Estimates for ideal, clean interfaces

## cubic Lu2Ti2O7 (110) deposited on rhombohedral LaSb5O12 (10-14)
ML-predicted r²SCAN+rVV10 results
interfacial work of separation: 1.1 J/m^2

## tetragonal TaAs (101) deposited on orthorhombic ThSe2 (100)
ML-predicted r²SCAN+rVV10 results
remark: this method failed a lab check: work of separation
interfacial work of separation: 1.5 J/m^2

## Ru(0001) on ZrO2(111) (baddeleyite structure)
ML-predicted r²SCAN+rVV10 results
remark: this method failed a lab check: a work of adhesion's change between two substrates
interfacial work of separation: 1.5 J/m^2

## orthorhombic ZrGe2 (001) deposited on orthorhombic V6Si5 (110)
ML-predicted r²SCAN+rVV10 results
interfacial work of separation: 2.7 J/m^2

## P-3m1 TiTe2(0001) on P63/mmc SrIn2P2(0001)
ML-predicted r²SCAN+rVV10 results
remark: this method failed a lab check: work of separation
interfacial work of separation: 0.8 J/m^2

## rhombohedral PdCoO2 (0001) deposited on trigonal Sc2C (01-11)
ML-predicted r²SCAN+rVV10 results
interfacial work of separation: 5.4 J/m^2

## cubic YN (100) deposited on orthorhombic CsCuO (100)
ML-predicted r²SCAN+rVV10 results
interfacial work of separation: 0.8 J/m^2

## TaN (10-11) [P-6m2] deposited on tetragonal CuBSe2 (101)
ML-predicted r²SCAN+rVV10 results
remark: this method failed a lab check: work of separation
interfacial work of separation: 2.3 J/m^2